Please note that all values here are machine-learned estimates of the indicated method's results, not actual calculations or measurements. Some random noise has been added.

With exchange and correlation described by ML-estimated r²SCAN, the segregation energy per dopant atom for a substitutional Zn atom at the boundary between Ge(110) and a film of Zr5Ge3 (Mn5Si3 type) (remark: an idealized interface) is about -1.0 eV.
ML-estimated r²SCAN+rVV10 puts the relaxed work of separation (cost per unit area of detaching the film, with the impurity on the more favourable face) for the Cd(0001)-on-B-terminated AlB2(0001) (aluminium diboride type) interface carrying P at 7.4 atoms per nm² (remark: this method has passed no lab check, and failed one on pairs that react) at about 0.7 J/m².
Estimated interfacial work of separation (both surfaces relaxed, impurity retained by the one that binds it more strongly) for a film of Ru(0001) on In2O3(0001) (corundum structure) with a sheet density of 1.3e15 O atoms per cm² at the interface (remark: not checked against measurements) (ML-estimated r²SCAN): 0.31 J/m².
Result for a single Pd interstitial held at the C3V complex in diamond-cubic Ge, ML-estimated HSE level, interstitial detachment energy (cost of moving the added interstitial far from the cluster, all species neutral): about 3.00 eV.
When the Ge-on-Si substitution placed at the LaIr2-on-Si(110) interface (remark: an idealized interface) is treated with ML-estimated r²SCAN, the dopant segregation energy is about -0.2 eV.
System: the C-Ag pair (C_{As}–Ag_{Al}) in zinc-blende AlAs; functional: ML-estimated HSE; pairing energy (neutral defects, positive = bound): -0.1 eV.
The ML-estimated HSE binding energy (positive if they attract) (between neutral defects) for a pair made of an Al monovacancy and a Sb dopant on a La site in rhombohedral LAO (R-3c) is 4.46 eV.
The table lists the ML-estimated HSE Eb for neutral pair from neutral constituents (positive means attraction) for the W_Si–Y_Ge center in zincblende Si₀.₅Ge₀.₅ (atomically ordered alloy) as about 2.8 eV.
The ML-estimated r²SCAN functional places the work of separation for Nb(110) on MoO2(010) (tugarinovite type) with 2.5 C atoms per square nanometre trapped beneath the film (remark: not checked against measurements) at about 2.0 J/m².
Using ML-estimated r²SCAN, we find that the dopant segregation energy (best interface site relative to the semiconductor interior, negative if the interface is preferred) for Nb on Si(001) with the Al interstitial at the interface (remark: an idealized interface) is -2.9 eV.
The ML-estimated HSE functional places the binding energy (positive if they attract) (between neutral defects) for the Cd_Si-Hf_Si associate in diamond cubic silicon at 1.0 eV.
Estimated binding energy (positive if they attract) (between neutral defects) for Nb on In's site next to Sb on Zn's site in InGaZnO4 (P2/m, an ordered alloy) (ML-estimated HSE): about 0.08 eV.
For a system consisting of Br on Si's site next to Ni on Ge's site in zinc-blende SiGe (F-43m, an ordered alloy), the ML-estimated HSE pairing energy (energy cost of separating the pair) for neutral defects is 1.9 eV.
If you need the film-substrate work of separation (including relaxation, with the impurity remaining on the surface where it is more stable) for the Pt(001)/O-terminated PdCoO2(0001) (delafossite type) junction incorporating 1.1e15 F atoms per square centimetre (remark: not checked against measurements), ML-estimated r²SCAN gives 0.0 J/m².
As for the complex formed when an interstitial Ru atom joins the Ga4V complex in diamond cubic Si (Fd-3m), the capture energy (drop in energy on adding one neutral interstitial to the neutral cluster) with ML-estimated HSE comes out at about 2.4 eV.
